Approximate values: calculated results with some random noise added.

As for the Si–Ga complex (Si_As–Ga_As) in ZB GaAs, the (0/-) acceptor level above the valence band with approximate r²SCAN comes out at about -0.01 eV.
We consider the MoO3/ZrSSe vdW heterojunction (remark: unreliable, as it has next to no gap), for which the approximate r²SCAN+rVV10 with HSE06 band edges barrier height for electrons going from ZrSSe to MoO3 is about -1.1 eV.
Approximate r²SCAN puts the upper-bound migration barrier for 2D percolation within the (4 0 -1) plane for Cu diffusing interstitially in β-Ga2O3 (C2/m, doubly positive, unpaired electrons: 1) at about 1.44 eV.
If you need the barrier height for electrons going from Si0.4375Ge0.5625 to Si for Si0.4375Ge0.5625/Si on Si(110), approximate HSE06 + spin-orbit coupling gives about -0.16 eV.
The value we adopt for the approximate HSE interface segregation energy with respect to a bulk-like site in In0.5Ga0.5P of B substituting for Ga or In at the In0.5Ga0.5P/GaAs(001) interface (1.56×10¹⁴ cm⁻²) is -0.12 eV.
